triclinic RbSbF$_5$ in P1 was studied in ML-hybrid DFT (HSE06), where its predicted energy gap equals 5.1 eV.
RbCsHfS3 in C2/c was studied in ML-r2SCAN+rVV10, where its hole effective mass m$_h$* equals 1.3 m_0.